Surrogate-model predictions

[ML-r2SCAN+rVV10] Ir(111) [Fm-3m] on a Rb2O(100) [Fm-3m] substrate (remark: this method failed a lab check: work of separation): work of separation = 0.8 J/m²
[ML-r2SCAN+rVV10] CuSe2(010) [Pnnm] on a Ba3GeO(010) [Pnma] substrate (remark: this method failed a lab check: work of separation): work of separation = 1.1 J/m²
[ML-r2SCAN+rVV10] Ta5Si3(110) [I4/mcm] on a ZnPtF6(01-12) [R-3] substrate (remark: this method failed a lab check: work of separation): work of separation = 3.9 J/m²
[ML-r2SCAN+rVV10] ErAs(100) [Fm-3m] on a BN(0001) [P63/mmc] substrate (remark: this method failed a lab check: work of separation): work of separation = 0.4 J/m²